Au3Pd4Ti4MgBa8 (C2/m, monoclinic) by ML-r2SCAN meta-GGA -> interband ε2 (2 eV) 13.0
GaTi3C (Cmcm, orthorhombic) by ML-r2SCAN meta-GGA -> interband ε2 (2 eV) 17.9
W3TiCa3N8 (R-3m, rhombohedral) by ML-r2SCAN meta-GGA -> interband ε2 (2 eV) 3.41
Bi2AuCa (Cmcm, orthorhombic) by ML-r2SCAN+rVV10 -> interband ε2 (2 eV) 17.6
Al8PSe4S3 (R-3m) by ML-r2SCAN meta-GGA -> interband ε2 (2 eV) 2.90
BaMgCuSi (P-6m2) by ML-r2SCAN meta-GGA -> interband ε2 (2 eV) 11.9
In3Sr6Ge7 (C2/m, monoclinic) by ML-r2SCAN meta-GGA -> interband ε2 (2 eV) 18.1
PtLa2As3 (Fmmm, orthorhombic) by ML-r2SCAN+rVV10 -> interband ε2 (2 eV) 17.0
SnCa4P (P4/mmm, tetragonal) by ML-r2SCAN meta-GGA -> interband ε2 (2 eV) 5.04
Al2Cu3Se2 (R-3m, rhombohedral) by ML-r2SCAN meta-GGA -> interband ε2 (2 eV) 13.4
Ni9MnSi2 (P4/mmm, tetragonal) by ML-r2SCAN meta-GGA -> interband ε2 (2 eV) 28.0
AuRh4Sr2Sb3 (P4/mmm, tetragonal) by ML-r2SCAN meta-GGA -> interband ε2 (2 eV) 14.5
LuSc2N2 (P-3m1) by ML-r2SCAN meta-GGA -> interband ε2 (2 eV) 7.0
InZn5Sn2 (Amm2, orthorhombic) by ML-r2SCAN meta-GGA -> interband ε2 (2 eV) 31.6
InPt3Mg2Ba3 (Amm2, orthorhombic) by ML-r2SCAN meta-GGA -> interband ε2 (2 eV) 11.7
Sn4CuMn11Sc2 (P6_3/mmc, hexagonal) by ML-r2SCAN meta-GGA -> interband ε2 (2 eV) 18.2